Estimates, from a fitted model

For each compound: ML-estimated band gap E_g [eV]; ML-estimated static relative permittivity; ML-estimated total thermal conductivity [W/m·K]; ML-estimated melting point [K]
Nb2K3AsS11 2.1 9 1.07 919
rubidium lead iodide (Rb4PbI6) 3.2 7.1 0.377 780
LaAs2BiO8 3.9 22 1.88 1419
Sr2Ta2Se3O15 4.2 17 2.05 1391
cesium zinc fluoride (Cs2ZnF4) 7.5 7.9 1.05 866
Al0.99Mg0.01Sb0.99Te0.01 1.7 12 25.4 1257
neodymium aluminum potassium oxide (Nd0.02Al0.98KO2) 6.2 8 3.47 1748
thallium iron telluride (TlFeTe2) 0.24 27 1.29 902